Approximate values from a learned model (not first-principles results).

Os(0001) on CaTiO3(001) (orthorhombic perovskite structure)
functional: ML-r²SCAN+rVV10
remark: this method failed a lab check
ideal work of separation (W_sep): 1.33 J/m^2

W2B(101) with an Al(111) overlayer
functional: ML-r²SCAN+rVV10
remark: this method failed a lab check
ideal work of separation (W_sep): 3.95 J/m^2

InTaO4(010) with a La(001) overlayer
functional: ML-r²SCAN+rVV10
remark: this method failed a lab check
ideal work of separation (W_sep): 2.76 J/m^2

Os(0001) on VB(111) (CrB structure)
functional: ML-r²SCAN+rVV10
remark: this method failed a lab check
ideal work of separation (W_sep): 5.55 J/m^2

SnO2(101) with a Sr(001) overlayer
functional: ML-r²SCAN+rVV10
remark: this method failed a lab check
ideal work of separation (W_sep): 3.04 J/m^2

Pd2Si(0001) with an Os(0001) overlayer
functional: ML-r²SCAN+rVV10
remark: this method failed a lab check
ideal work of separation (W_sep): 3.67 J/m^2

Pt(001) on B-ended Mo2B(001) (CuAl2 structure)
functional: ML-r²SCAN+rVV10
remark: this method failed a lab check
ideal work of separation (W_sep): 4.87 J/m^2

tetragonal zirconia-type ZrO2(101) with a Cu(111) overlayer
functional: ML-r²SCAN+rVV10
remark: this method failed a lab check
ideal work of separation (W_sep): 0.92 J/m^2

α-cristobalite-type SiO2(001) with a Pb(001) overlayer
functional: ML-r²SCAN+rVV10
remark: this method failed a lab check
ideal work of separation (W_sep): 0.98 J/m^2

RuO2(100) with a W(110) overlayer
functional: ML-r²SCAN+rVV10
remark: this method failed a lab check
ideal work of separation (W_sep): 4.52 J/m^2

CaWO4(001) with an Al3Sc(111) overlayer
functional: ML-r²SCAN+rVV10
remark: this method failed a lab check
ideal work of separation (W_sep): 0.77 J/m^2

ZrSi(111) with an Ir(111) overlayer
functional: ML-r²SCAN+rVV10
remark: this method failed a lab check
ideal work of separation (W_sep): 4.57 J/m^2

rutile-type GeO2(100) with a K(110) overlayer
functional: ML-r²SCAN+rVV10
remark: this method failed a lab check
ideal work of separation (W_sep): 1.10 J/m^2

Mo-ended MoC(0001) with a Sn(100) overlayer
functional: ML-r²SCAN+rVV10
remark: this method failed a lab check
ideal work of separation (W_sep): 3.09 J/m^2

Pd(111) on C(0001) (graphite structure)
functional: ML-r²SCAN+rVV10
remark: this method failed a lab check
ideal work of separation (W_sep): 0.64 J/m^2

Ti2N(101) with a CuAu(101) overlayer
functional: ML-r²SCAN+rVV10
remark: this method failed a lab check
ideal work of separation (W_sep): 2.89 J/m^2

ScPO4(100) with a Sb(0001) overlayer
functional: ML-r²SCAN+rVV10
remark: this method failed a lab check
ideal work of separation (W_sep): 0.29 J/m^2

YAlO3(010) with a Cu3Au(111) overlayer
functional: ML-r²SCAN+rVV10
remark: this method failed a lab check
ideal work of separation (W_sep): 1.73 J/m^2

CaSnO3(001) with a Fe(110) overlayer
functional: ML-r²SCAN+rVV10
remark: this method failed a lab check
ideal work of separation (W_sep): 2.58 J/m^2

Cu(001) on MoSi-ended Mo3Si(001) (A15 structure)
functional: ML-r²SCAN+rVV10
remark: this method failed a lab check
ideal work of separation (W_sep): 3.51 J/m^2

Ni2B(101) with a Ru(0001) overlayer
functional: ML-r²SCAN+rVV10
remark: this method failed a lab check
ideal work of separation (W_sep): 4.82 J/m^2

Bi2O3(−101) with an Al3Sc(111) overlayer
functional: ML-r²SCAN+rVV10
remark: this method failed a lab check
ideal work of separation (W_sep): 1.44 J/m^2

TiSi-ended Ti5Si3(0001) with an Os(0001) overlayer
functional: ML-r²SCAN+rVV10
remark: this method failed a lab check
ideal work of separation (W_sep): 4.66 J/m^2

tungsten carbide-type TaN(10−10) with a Ba(110) overlayer
functional: ML-r²SCAN+rVV10
remark: this method failed a lab check
ideal work of separation (W_sep): 1.73 J/m^2

CuZn(110) on PtCoO2(11−20) (delafossite structure)
functional: ML-r²SCAN+rVV10
remark: this method failed a lab check
ideal work of separation (W_sep): 2.31 J/m^2

NaTaO3(001) with a Rh(111) overlayer
functional: ML-r²SCAN+rVV10
remark: this method failed a lab check
ideal work of separation (W_sep): 1.16 J/m^2

YB2(10−11) with a Cr(110) overlayer
functional: ML-r²SCAN+rVV10
remark: this method failed a lab check
ideal work of separation (W_sep): 3.24 J/m^2

Cu3Au(111) on B-ended Mo2B(001) (CuAl2 structure)
functional: ML-r²SCAN+rVV10
remark: this method failed a lab check
ideal work of separation (W_sep): 3.25 J/m^2

IrO2(110) with an Al(001) overlayer
functional: ML-r²SCAN+rVV10
remark: this method failed a lab check
ideal work of separation (W_sep): 3.93 J/m^2

Al3Sc(111) on HfC(110) (rock salt structure)
functional: ML-r²SCAN+rVV10
remark: this method failed a lab check
ideal work of separation (W_sep): 3.90 J/m^2

Ca-ended CaZrO3(010) with an AgMg(110) overlayer
functional: ML-r²SCAN+rVV10
remark: this method failed a lab check
ideal work of separation (W_sep): 0.94 J/m^2